We used a machine-learned model to estimate what the named method would give for every value below; these are not calculations or measurements. Some random noise has been added.

With surrogate r²SCAN+rVV10, the relaxed work of separation for the TiN(001)/Ti-terminated Ti₂AlC(0001) stack with sulfur at an areal density of 12.4 nm^-2 between the layers (remark: this method has passed no lab check, and failed one on pairs that react) is about 1.42 J m-2.
Property: complex binding energy (neutral defects, energy cost of separating the pair); system: nickel on the silicon site complexed with hafnium on the nitrogen site (Ni_Si–Hf_N) in sinoite (N2OSi2); surrogate HSE06 value: 5.8 eV.
According to surrogate HSE06, the pair dissociation energy (energy needed to split the neutral pair into isolated neutral defects) for a pair of adjacent defects in 1L WS₂ comprising an adsorbed tantalum atom and an adsorbed iron atom equals 2.3 eV.
Surrogate r2SCAN | Au(111)/SrO-terminated SrTiO₃(001) with 4.4e14 sulfur atoms per square centimetre between film and substrate (remark: not checked against measurements) | work of separation (relaxed separated slabs minus the joined interface, per unit area, with the impurity on its preferred side) | 0.3 J m-2
Evaluating the best-site segregation energy for one silicon atom in place of a host Ge atom at the Ge(110) face beneath a layer of Tl (hcp) (remark: an idealized interface) with surrogate r2SCAN gives 0.0 eV.
Within surrogate HSE06, the binding energy (positive if they attract) (between neutral defects) for Ag on Ge's site next to Mn on Si's site in zinc-blende SiGe (F-43m, an ordered alloy) comes to about 0.1 eV.
Note on the F–In complex (F_N–In_B) in zinc-blende BN: binding energy (positive if they attract) (between neutral defects) with surrogate HSE06 is about 1.50 eV.
At the surrogate HSE06 level, the binding energy (positive if they attract) (between neutral defects) for a Ba_Ge-Co_i pair in zinc-blende SiGe (compositionally ordered alloy) is 2.3 eV.
Surrogate HSE06 predicts the binding energy of the complex (energy cost of separating the pair) for neutral pair from neutral constituents for the Al_i-Sn_B complex in zinc-blende boron arsenide to be 0.3 eV.
Next is carbon occupying one Si site at the plane of contact between Li and Si(001) (remark: an idealized interface), where surrogate r2SCAN puts the segregation energy (final minus initial energy as the dopant leaves the semiconductor interior for the best interface site) at -1.1 eV.
For the Ge_Cd–F_i complex in zincblende cadmium telluride, the binding energy E_b for neutral pair from neutral constituents (positive = bound) at the surrogate HSE06 level of theory is about 1.80 eV.
Method: surrogate r2SCAN; property: best-site segregation energy (interface minus semiconductor interior); structure: one cobalt atom in an interstitial position at the boundary between Si(001) and a film of RhSb (relaxed from COD 9009911) (remark: an idealized interface); value: -2.2 eV.
For the (N_{Ge} + Na_{Si}) complex in zinc-blende SiGe (ordered alloy phase), the pair binding energy (neutral pair from neutral constituents, positive = bound) expected from surrogate HSE06 is about 3.48 eV.
This section concerns the Pd–Zn complex (Pd_Mo–Znᵢ) in molybdenite (moly disulfide) (P6₃/mmc, no. 194), whose binding energy (positive if they attract) (between neutral defects) in surrogate HSE06 is 1.8 eV.
Modelling an interface between PtIn₂ and Si(001) containing interstitial ruthenium (remark: an idealized interface) with surrogate r2SCAN, one finds that the solute segregation energy (energy with the dopant at its preferred interface site less that with it in the semiconductor) is about -2.1 eV.
As for molybdenum at an interstitial site at the interface of ZrO₁.₇₁N₀.₁₉ on SiGe₃(001) (remark: an idealized interface; a learned potential made the glass), the best-site segregation energy (interface minus semiconductor interior) with surrogate r2SCAN comes out at about -1.8 eV.
